Learned estimates of DFT results for real and hypothetical materials (not simulated directly):

ML-r2SCAN+rVV10 run on Pnnm InS(100) on Cmcm Al2TiO5(010) (remark: this method failed a lab check) finished: ideal work of separation (W_sep) = 0.4 J m-2
ML-r2SCAN+rVV10 run on SnS₂(0001) (P3̄m1)/SrTiO₃(100) (Pm3̄m) stack (remark: this method failed a lab check) finished: ideal work of separation (W_sep) = 0.4 J m-2
ML-r2SCAN+rVV10 run on Ca₂Ge(100) (Pnma)/YOF(0001) (R3̄m) stack (remark: this method failed a lab check) finished: ideal work of separation (W_sep) = 0.5 J m-2
ML-r2SCAN+rVV10 run on Nb(110) (Im3̄m)/CdF₂(111) (Fm3̄m) stack (remark: this method failed a lab check) finished: ideal work of separation (W_sep) = 1.8 J m-2
ML-r2SCAN+rVV10 run on AlInP₂(001) (P4̄m2) [zincblende (100)]/TiO₂(110) (P4₂/mnm) stack (remark: this method failed a lab check) finished: ideal work of separation (W_sep) = 0.6 J m-2
ML-r2SCAN+rVV10 run on SrPd₂(111) (Fd3̄m)/RbHoO₂(101̄4) (R3̄m) stack (remark: this method failed a lab check) finished: ideal work of separation (W_sep) = 0.9 J m-2
ML-r2SCAN+rVV10 run on Ge(100) (Fd3̄m)/BeTe(110) (F4̄3m) stack (remark: this method failed a lab check) finished: ideal work of separation (W_sep) = 0.9 J m-2
ML-r2SCAN+rVV10 run on Pt(100) (Fm3̄m)/NbO₂(101) (I4₁/a) stack (remark: this method failed a lab check) finished: ideal work of separation (W_sep) = 2.4 J m-2
ML-r2SCAN+rVV10 run on K₂Te(111) (Fm3̄m)/HfS₂(0001) (P3̄m1) stack (remark: this method failed a lab check) finished: ideal work of separation (W_sep) = 0.3 J m-2
ML-r2SCAN+rVV10 run on Sc₂O₃(100) (Ia3̄)/BaTiO₃(100) (Amm2) stack (remark: this method failed a lab check) finished: ideal work of separation (W_sep) = 1.9 J m-2
ML-r2SCAN+rVV10 run on CuI(112̄0) (P6₃mc)/SrMoO₄(001) (I4₁/a) stack (remark: this method failed a lab check) finished: ideal work of separation (W_sep) = 0.3 J m-2
ML-r2SCAN+rVV10 run on Re(101̄0) (P6₃/mmc)/Si(100) (Fd3̄m) stack (remark: this method failed a lab check) finished: ideal work of separation (W_sep) = 4.0 J m-2
ML-r2SCAN+rVV10 run on Ti₅Si₃(101̄1) (P6₃/mcm)/HfSe₃(001) (P2₁/m) stack (remark: this method failed a lab check) finished: ideal work of separation (W_sep) = 2.4 J m-2
ML-r2SCAN+rVV10 run on ZnSiN₂(010) (Pna2₁)/SnO(001) (P4/nmm) stack (remark: this method failed a lab check) finished: ideal work of separation (W_sep) = 0.7 J m-2
ML-r2SCAN+rVV10 run on CoSi₂(110) (Fm3̄m)/ThP(100) (Fm3̄m) stack (remark: this method failed a lab check) finished: ideal work of separation (W_sep) = 2.2 J m-2
ML-r2SCAN+rVV10 run on YH₂(111) (Fm3̄m)/Ag₂SiO₃(010) (P2₁2₁2₁) stack (remark: this method failed a lab check) finished: ideal work of separation (W_sep) = 2.5 J m-2
ML-r2SCAN+rVV10 run on F-43m AlP(110) on Fm-3m Mg2Ge(111) (remark: this method failed a lab check) finished: ideal work of separation (W_sep) = 0.7 J m-2
ML-r2SCAN+rVV10 run on PrScO₃(100) (Pnma)/BaMg₂Bi₂(0001) (P3̄m1) stack (remark: this method failed a lab check) finished: ideal work of separation (W_sep) = 1.1 J m-2
ML-r2SCAN+rVV10 run on Rb₂O(110) (Fm3̄m)/In(110) (I4/mmm) stack, coincidence cell 4 (remark: this method failed a lab check) finished: ideal work of separation (W_sep) = 1.0 J m-2
ML-r2SCAN+rVV10 run on R-3m RbHoO2(10-14) on R-3m RbLaO2(0001) (remark: this method failed a lab check) finished: ideal work of separation (W_sep) = 0.3 J m-2
ML-r2SCAN+rVV10 run on CdAs₂(100) (I4₁22)/KNdTe₂(0001) (R3̄m) stack (remark: this method failed a lab check) finished: ideal work of separation (W_sep) = 0.5 J m-2
ML-r2SCAN+rVV10 run on TaB₂(0001) (P6/mmm)/CuGaS₂(101) (I4̄2d) stack (remark: this method failed a lab check) finished: ideal work of separation (W_sep) = 2.7 J m-2
ML-r2SCAN+rVV10 run on NbC(100) (Fm3̄m)/GeO₂(011̄1) (P3₁21) stack, coincidence cell 2 (remark: this method failed a lab check) finished: ideal work of separation (W_sep) = 1.8 J m-2
ML-r2SCAN+rVV10 run on TaN(112̄0) (P6̄m2)/Cu₂ZnSnSe₄(001) (I4̄) stack (remark: this method failed a lab check) finished: ideal work of separation (W_sep) = 2.6 J m-2
ML-r2SCAN+rVV10 run on R-3 ZnGeO3(0001) on I4/mmm Ba4As2O(001) (remark: this method failed a lab check) finished: ideal work of separation (W_sep) = 1.4 J m-2
ML-r2SCAN+rVV10 run on Mg₂Si(110) (Fm3̄m)/LaRu₂(111) (Fd3̄m) stack (remark: this method failed a lab check) finished: ideal work of separation (W_sep) = 2.2 J m-2
ML-r2SCAN+rVV10 run on Sb(0001) (R3̄m)/SeO₂(100) (P4₂/mbc) stack (remark: this method failed a lab check) finished: ideal work of separation (W_sep) = 0.2 J m-2
ML-r2SCAN+rVV10 run on P63/mmc Ti(0001) on Fm-3m AgCl(100) (remark: this method failed a lab check) finished: ideal work of separation (W_sep) = 2.8 J m-2
ML-r2SCAN+rVV10 run on YPt₃(100) (Pm3̄m)/W(110) (Im3̄m) stack (remark: this method failed a lab check) finished: ideal work of separation (W_sep) = 5.3 J m-2
ML-r2SCAN+rVV10 run on Sr₃P₂O₈(011̄5) (R3̄m)/Sb₂TeSe₂(0001) (R3m) stack (remark: this method failed a lab check) finished: ideal work of separation (W_sep) = 0.3 J m-2
ML-r2SCAN+rVV10 run on Sr(101̄0) (P6₃/mmc)/TiGe₂(111) (Fddd) stack (remark: this method failed a lab check) finished: ideal work of separation (W_sep) = 1.9 J m-2
ML-r2SCAN+rVV10 run on BaTiO₃(100) (Amm2)/FeF₂(001) (P4₂/mnm) stack (remark: this method failed a lab check) finished: ideal work of separation (W_sep) = 1.8 J m-2